Estimated by a model fitted to DFT

With ML-HSE, we obtain for a pair made of a Sc substitutional on Hf and a Si substitutional on O (ScHf–SiO) in monoclinic HfO$_2$ [P2$_1$/c] an E$_b$ (isolated defects minus complex) for E$_F$ = E$_v$ + E$_g$/2 of 1.35 eV.
Calculations on a pair made of a Sr substitutional on Al and interstitial F (Sr$_{Al}$–F$_{i}$) in α-Al$_2$O$_3$ with surrogate HSE yield an E$_b$ (isolated defects minus complex) for Sr$_{Al}^{+}$ + F$_{i}^{+}$ → (Sr$_{Al}$–F$_{i}$)$^{2+}$ of 0.89 eV.
With ML-predicted HSE, we obtain for a pair made of substitutional As and interstitial Mn (As$_{Si}$–Mn$_{i}$) in Si an E$_b$ (isolated defects minus complex) for neutral defects of 0.36 eV.